- Sc4CoSiGe6 (space group I4/mmm): ML-DFT (r2SCAN) energy of the lowest non-ferromagnetic order relative to the ferromagnetic state -2 meV per magnetic atom
- VIn₁₇Ga₁₈P₃₆ (space group Pm, no. 6): ML-DFT (PBEsol) energy of the lowest non-ferromagnetic order relative to the ferromagnetic state -2 meV per magnetic atom
- TbMn₃SiNiPd₂ (space group P4/nmm, no. 129): ML-DFT (r2SCAN) (remark: 4f moments left out) energy of the lowest non-ferromagnetic order relative to the ferromagnetic state -106 meV per magnetic atom
- Zn20Ga2CuAgS24 (space group C2/m): ML-DFT (r2SCAN) energy of the lowest non-ferromagnetic order relative to the ferromagnetic state -3 meV per magnetic atom